## ZnNiIn5 (space group P4/mmm, no. 123)
ML-DFT (r2SCAN) results
plasma energy: 7.23 eV

## Mg12Ga3Ni2Bi10Se12 (space group I4/mcm, no. 140)
ML-DFT (r2SCAN) results
plasma energy: 2.55 eV

## Sc2Co5SnGe2 (space group P4/mbm, no. 127)
ML-DFT (r2SCAN) results
plasma energy: 2.52 eV

## Mn2ZnAs2 (space group P6/mmm, no. 191)
ML-DFT (r2SCAN) results
plasma energy: 2.13 eV

## Hf6CoTe2 (space group P-62m, no. 189)
ML-DFT (r2SCAN) results
plasma energy: 3.36 eV

## NbTe13Pd2Pt21 (space group R-3, no. 148)
ML-DFT (r2SCAN) results
plasma energy: 2.53 eV

## LaPd3Al2 (space group P6/mmm, no. 191)
ML-DFT (r2SCAN) results
plasma energy: 5.16 eV

## Sr3Au4Zn4 (space group Immm, no. 71)
ML-DFT (r2SCAN) results
plasma energy: 4.48 eV

## Fe2InO4 (space group C2/m, no. 12)
ML-r2SCAN+U results
plasma energy: 1.87 eV

## Ba4Nb3V3ZnPt5 (space group Amm2, no. 38)
ML-DFT (r2SCAN) results
plasma energy: 1.78 eV

## La2RhAu4Ga3 (space group P-4m2, no. 115)
ML-DFT (r2SCAN) results
plasma energy: 3.94 eV

## BiPtInO6 (space group P63mc)
ML-DFT (r2SCAN) results
plasma energy: 0.64 eV

## Mg2Fe5As12Rh5 (space group Amm2, no. 38)
ML-DFT (r2SCAN) results
plasma energy: 1.71 eV

## Na2Cu9Sn4Ir3Rh2 (space group P-4m2, no. 115)
ML-DFT (r2SCAN) results
plasma energy: 3.69 eV

## Sr2Mg10InGeAu10 (space group R3, no. 146)
ML-DFT (r2SCAN) results
plasma energy: 3.47 eV

## LiPd4In3 (space group P4/mmm, no. 123)
ML-DFT (r2SCAN) results
plasma energy: 6.89 eV